Q: What does ML-r2SCAN+rVV10 with HSE06 band edges give for Au(001) on Ta2O5(110) (B-type pentoxide structure)?
A: The n-type SBH is 2.53 eV.

Task: estimate the ML-r2SCAN result for the interface between crystalline NbTaTi2 and a-Al2O3, with 7 interfacial O atoms per nm² (remark: a learned potential made the glass; this method failed a lab check).
Answer: effective metal work function 3.86 eV

Task: estimate the ML-r2SCAN result for ScNbPtMg in No. 2.
Answer: formation enthalpy -0.57 eV per atom

Task: estimate the ML-r2SCAN+rVV10 result for Ni3CuAg5 in No. 63.
Answer: compression modulus 140 GPa

Q: What does ML-r2SCAN+rVV10 give for NaInPaCl6 in No. 163?
A: The formation enthalpy is -1.96 eV per atom.

Q: What does ML-r2SCAN give for the (130) surface of Pt9Al in Cmmm?
A: The specific surface energy is 1.82 J/m^2.

Q: What does ML-r2SCAN+U give for Cs2TaW3O12 in C2?
A: The formation enthalpy is -2.49 eV per atom.

Task: estimate the ML-r2SCAN+rVV10 result for Hf(0001) deposited on wurtzite-type GaN(10−10) (remark: this method failed a lab check).
Answer: work of separation 3.54 J/m^2

Q: What does ML-r2SCAN with HSE06 band edges give for Mg on the La site in La2W2O9 in No. 2 (remark: further charges may be stable)?
A: The charge-state transition level (−/0) referenced to the VBM is 1.15 eV.

Task: estimate the ML-r2SCAN+rVV10 with HSE06 band edges result for the TiS2/1L PdS2 contact (remark: this method failed a lab check).
Answer: n-type SBH 1.59 eV

Task: estimate the ML-r2SCAN result for MgEr on AlGaAs2(110).
Answer: interfacial energy -1.50 J/m^2

Task: estimate the ML-HSE06 result for Ba2CrO4 in Pnma.
Answer: estimated electronic band gap 3.14 eV